{"compound": "Y3PdRh8", "space_group": "R3m", "method": "ML-r2SCAN", "plasma frequency [eV]": 4.0}
{"compound": "SrRhAl2", "space_group": "Cmcm", "method": "ML-r2SCAN", "plasma frequency [eV]": 4.3}
{"compound": "Hf2TiCu4As4", "space_group": "Pm", "method": "ML-r2SCAN", "plasma frequency [eV]": 2.0}
{"compound": "Fe2CoPt", "space_group": "P4mm", "method": "ML-r2SCAN", "plasma frequency [eV]": 6.1}
{"compound": "cubic barium nickelate", "space_group": "Pm-3m", "method": "ML-r²SCAN+U", "plasma frequency [eV]": 3.4}
{"compound": "orthorhombic Zn3RhSr2", "space_group": "Pmm2", "method": "ML-r2SCAN", "plasma frequency [eV]": 4.4}
{"compound": "triclinic Co2Ga3Zr4Hf6Si7", "space_group": "P-1", "method": "ML-r2SCAN", "plasma frequency [eV]": 2.1}
{"compound": "tetragonal MnSiGe", "space_group": "P4/nmm", "method": "ML-r²SCAN, from the Fermi surface", "average Drude plasma frequency [eV]": 3.2}
{"compound": "orthorhombic RhInW", "space_group": "Pmmn", "method": "ML-r2SCAN", "plasma frequency [eV]": 4.8}
{"compound": "tetragonal Ga2Li2Gd", "space_group": "I4/mmm", "method": "ML-r2SCAN", "plasma frequency [eV]": 4.4}
{"compound": "SrCaPdAg", "space_group": "Amm2", "method": "ML-r2SCAN", "plasma frequency [eV]": 4.1}
{"compound": "orthorhombic Au3PdCa", "space_group": "Cmcm", "method": "ML-r2SCAN", "plasma frequency [eV]": 4.3}
{"compound": "monoclinic Cu9Ni3La", "space_group": "C2/m", "method": "ML-r2SCAN", "plasma frequency [eV]": 3.8}
{"compound": "cubic Mg2Zr", "space_group": "Fd-3m", "method": "ML-r2SCAN", "plasma frequency [eV]": 3.0}
{"compound": "monoclinic AuNiSr4", "space_group": "C2/c", "method": "ML-r2SCAN", "plasma frequency [eV]": 2.3}
{"compound": "rhombohedral Bi4TmEr3YCa3", "space_group": "R-3m", "method": "ML-r²SCAN+rVV10", "plasma frequency [eV]": 2.4}